According to ML-DFT-PBEsol, Zn4Ga3Sn3 (I4/m) has a bulk resistivity at room temperature of 14 uOhm cm.
At the ML-DFT (r2SCAN) level, La7Sc7Zn5Ni5O31 (P-1) shows an average linear thermal expansion coefficient at 300 K of 9 ×10⁻⁶ K⁻¹.
According to ML-r2SCAN+rVV10, B12H17PS3 (P21, No. 4) has an effective mass (holes) of 8 m_e.
At the ML-r2SCAN+rVV10 level, Mg3CuI2 (C2/m) shows a predicted band gap E_g of 0.0 eV.
According to ML-DFT (r2SCAN), AsSbO4 (P-1, No. 2) has an electron effective mass m* of 1.1 m_e.
According to ML-DFT (r2SCAN), Ca6VZn8Ga2Rh3 (P4/mmm, No. 123) has a shear modulus of elasticity of 32 GPa.
At the ML-r2SCAN+rVV10 with HSE06 band edges level, rhombohedral NaLuS2(0001) with a SiO2(101) (P41212) overlayer shows a valence band step from NaLuS2 to SiO2 of -4.1 eV.
According to ML-HSE06 with spin–orbit coupling, the Ge0.875Si0.125/Ge0.78125Si0.21875 heterojunction, (110) orientation, at the in-plane lattice constant of Si (remark: this method failed a lab check) has a valence band step from Si0.21875Ge0.78125 to Si0.125Ge0.875 of 0.1 eV.